Surrogate-model predictions

Task: estimate the estimated r2SCAN+rVV10 result for CuZn(110) on Si3N4(0001) (α-silicon nitride structure) (remark: this method failed its lab check).
Answer: reversible work per unit area to separate the interface into two free surfaces 1.4 J/m²

Task: estimate the estimated r2SCAN+rVV10 result for Nb3Au(100) (Pm-3n) on a FeNi3(110) (Pm-3m) substrate.
Answer: work per unit area to separate the interface into two free surfaces 4.5 J/m²

Q: What does estimated r2SCAN+rVV10 give for P42/mcm AgTaF6(001) on F-43m LiZnN(110)?
A: The work per unit area to separate the interface into two free surfaces is 1.1 J/m².

Task: estimate the estimated r2SCAN+rVV10 result for MgAl2O4(110) (Fd-3m) on a SiS2(010) (Ibam) substrate.
Answer: work per unit area to separate the interface into two free surfaces 0.3 J/m²

Task: estimate the estimated r2SCAN+rVV10 result for FeSn(20-21) (P6/mmm) on an Os(10-11) (P6_3/mmc) substrate.
Answer: work per unit area to separate the interface into two free surfaces 4.2 J/m²

Q: What does estimated r2SCAN+rVV10 give for PbS(100) (Fm-3m) on a Na4OI2(001) (I4/mmm) substrate?
A: The work per unit area to separate the interface into two free surfaces is 0.2 J/m².

Task: estimate the estimated r2SCAN+rVV10 result for CrB(010) (Cmcm) on a SrTl(110) (Pm-3m) substrate.
Answer: work per unit area to separate the interface into two free surfaces 2.3 J/m²

Task: estimate the estimated r2SCAN+rVV10 result for MnTe(10-10) (P6_3/mmc) on a K2PdCl6(111) (Fm-3m) substrate.
Answer: work per unit area to separate the interface into two free surfaces 0.3 J/m²

Q: What does estimated r2SCAN+rVV10 give for P6/mmm HfB2(11-20) on Pm-3m RuAl(100)?
A: The work per unit area to separate the interface into two free surfaces is 6.3 J/m².

Q: What does estimated r2SCAN+rVV10 give for Ti2GaC(0001) (P6_3/mmc) on a CaSnO3(01-12) (R-3) substrate (remark: this method failed a lab check: work of separation)?
A: The work per unit area to separate the interface into two free surfaces is 3.3 J/m².

Q: What does estimated r2SCAN+rVV10 give for SrMg(100) (Pm-3m) on an YSF(0001) (P6_3/mmc) substrate (remark: this method failed a lab check: work of separation)?
A: The work per unit area to separate the interface into two free surfaces is 1.2 J/m².

Task: estimate the estimated r2SCAN+rVV10 result for Ni(111) (Fm-3m) on a HfS2(0001) (P-3m1) substrate (remark: this method failed a lab check: work of separation).
Answer: work per unit area to separate the interface into two free surfaces 1.3 J/m²

Q: What does estimated r2SCAN+rVV10 give for LuMg(100) (Pm-3m) on a CoPt(101) (P4/mmm) substrate?
A: The work per unit area to separate the interface into two free surfaces is 4 J/m².

Task: estimate the estimated r2SCAN+rVV10 result for Zn(0001) (P6_3/mmc) on a FeGa3(111) (P4_2/mnm) substrate (remark: this method failed a lab check: work of separation).
Answer: work per unit area to separate the interface into two free surfaces 1.7 J/m²

Q: What does estimated r2SCAN+rVV10 give for TaN(100) (Fm-3m) on a Pr2O2Te(101) (I4/mmm) substrate (remark: this method failed a lab check: work of separation)?
A: The work per unit area to separate the interface into two free surfaces is 1 J/m².

Q: What does estimated r2SCAN+rVV10 give for Nb(110) (Im-3m) on a Si(110) (Fd-3m) substrate (remark: this method failed a lab check: work of separation)?
A: The work per unit area to separate the interface into two free surfaces is 3.8 J/m².